Estimates, from a fitted model

# ML-estimated high-frequency dielectric constant; ML-estimated enthalpy of formation [eV/atom]; ML-estimated melting temperature [kelvins]; ML-estimated volume per atom V₀ [Å³]
As2Hg, 15 0.02 742 25
As4Nd2O5Zn2, 7.4 -1.96 1471 17.1
Lu1.92Gd0.08O3, 3.6 -3.90 2655 14.2
Hg3N2, 10 0.44 765 18.4
Ge2Gd2S4Se, 10 -1.38 1323 22
La4O7Pt2S3, 6.0 -2.61 1782 16.5
Co2O3 (cobalt(III) oxide), 8 -1.27 1777 9.0
Cl7MgNSi2, 2.7 -1.61 488 26
AuI3, 11 -0.06 504 38
As4GeSnZn2, 12 -0.23 1083 24
B0.98O0.02N, 4.1 -1.35 1985 7.0
B2InP3, 10 -0.24 1496 15.6
SiH4 (silane), 2.4 0.03 104 13.8
B2NiO6Pt, 4.5 -1.78 1524 9.1
Al0.64In0.13Ga0.207Au0.023N, 4.6 -1.18 2114 11.3
Fe0.6Cu0.4Cr2S4, 12 -0.81 1497 17.4
KNSeZr, 6.3 -1.56 1595 20
Rb0.94K0.06Br, 2.3 -2.02 925 41
ErFeS3, 9 -1.45 1473 19.2
BK3N2, 3.0 -0.59 971 19.6
Ti0.02Sn0.094Ge0.846Bi0.05Te, 33 -0.22 781 28
Ga2S5Zn2, 6.0 -0.93 1306 20
Ba3FeIr2O8.33S0.17, 6.6 -2.07 1644 13.9
P2S5Tl, 5.4 -0.38 722 24
LaInF6, 2.4 -3.58 1264 13.9
Ge0.91Se0.09, 17 -0.04 840 21
Ba2Be2Fe12O22 (R-3m), 4.8 -2.02 1621 12.0
CoGa2S4, 6.3 -0.85 1382 19.9
Ag2F5Sb, 2.9 -1.75 617 15.3
BrI3Te5, 11 -0.14 573 37
F6PtRu, 3.6 -1.59 697 13.6
FeO7SbY2, 4.3 -2.78 1901 12.1